Values estimated by a neural network for materials that may not exist (not calculations)

Q: What does ML-r2SCAN+rVV10 with HSE06 band edges give for Y3Al5O12(100) [Ia-3d] with a CoGe2(110) [Cmce] overlayer (remark: this method failed a lab check)?
A: The barrier height ΦBn is 2.29 eV.

Task: estimate the ML-r2SCAN result for the (001) surface of Ca3Sc4O9 [C2/m].
Answer: surface energy γ 1.29 J/m2

Q: What does ML-r2SCAN give for Sr9Pb3Cu6Sn6Te2Se32 [No. 146]?
A: The K0 is 34.6 GPa.

Q: What does ML-HSE06 give for BaInI3 [No. 176]?
A: The ε∞ is 4.72.

Q: What does an ML model of a dielectric-dependent hybrid with spin–orbit coupling give for β-Ga1.75Al0.25O3/β-In0.5Al0.5GaO3, (010) orientation, at the in-plane lattice constant of β-Ga2O3 (remark: this method failed a lab check)?
A: The conduction band offset (β-Al0.5In0.5GaO3 relative to β-Al0.25Ga1.75O3) is -0.36 eV.

Task: estimate the ML-r2SCAN result for Sr6WS7O6 [No. 14].
Answer: isotopically pure average lattice thermal conductivity at 300 K (r2SCAN, BTE) 1.20 W/m·K

Q: What does ML-r2SCAN+rVV10 with HSE06 band edges give for the NiAl(110)/SrMoO4(112) interface?
A: The barrier height ΦBn is 0.85 eV.

Q: What does ML-r2SCAN give for the (01-12) facet of ZrPd2C3 [No. 164]?
A: The E_vac − EF is 4.27 eV.

Q: What does an ML model of a dielectric-dependent hybrid with spin–orbit coupling give for SrZrO3/NaNbO3, (001) orientation, at the in-plane lattice constant of LaScO3 (remark: this method failed a lab check)?
A: The conduction band offset (NaNbO3 relative to SrZrO3) is -2.21 eV.

Q: What does ML-r2SCAN+rVV10 give for a-Si-Ca-B-O-N (cation ratio Si:Ca:B = 83:10:7, N/(N+O) = 0.74) (remark: a learned potential made the glass)?
A: The Young's modulus is 180 GPa.

Q: What does ML-r2SCAN give for As and Ir on each other's sites in Hf6IrAs2 [P-62m] (charge: 0)?
A: The ΔE for site exchange of a nearby atom pair is 1.28 eV.

Task: estimate the ML-HSE06 result for the (131) surface of Se2O2(O2) [C2/m] (from the bulk band edges).
Answer: VBM depth below vacuum 7.74 eV